Estimated by a model fitted to DFT

Ge(100) (Fd-3m)/MoS$_{2}$(0001) (P6$_{3}$/mmc) interface
functional: ML-predicted r²SCAN+rVV10
work of separation per unit area: 0.45 J/m2